At the ML-r2SCAN level, Li₂VInIr₂O₈ (P1) shows a mean linear CTE at 300 K of 6.7 ppm/K.